# Properties predicted by machine learning for known or invented materials

When amorphous As23Si20Ge42Se15 is calculated with ML-r2SCAN+D3 (remark: a learned potential made the glass), the predicted band gap (tail states excluded) is 1.36 eV.
When amorphous Ge31Si10Se59 is calculated with ML-r2SCAN+D3 (remark: a learned potential made the glass), the predicted band gap (tail states excluded) is 1.78 eV.
When amorphous Sb64Sr36 oxynitride with 10% N is calculated with ML-HSE06 (remark: a learned potential made the glass), the predicted bandgap with tail states is 3.33 eV.
We ran ML-HSE06 on amorphous Ga4Si49Se28S19 (remark: a learned potential made the glass) and found that its predicted band gap (tail states excluded) is 2.39 eV.